Surrogate-model predictions for real and hypothetical materials (not first-principles results)

Calculations on the a-SiO2/a-HfO2 interface with Ge–Y oxide interlayer (cation ratio 75:25) with ML-r2SCAN (remark: a learned potential made the glass; this method failed a lab check; the HfO2 is largely crystalline) yield a threshold shift of -0.12 V.
Calculations on amorphous SiO2/HfO2 with an oxide layer of 50% Ac and 50% Ta with ML-r2SCAN (remark: a learned potential made the glass; this method failed a lab check; the HfO2 is largely crystalline) yield a threshold shift of -0.38 V.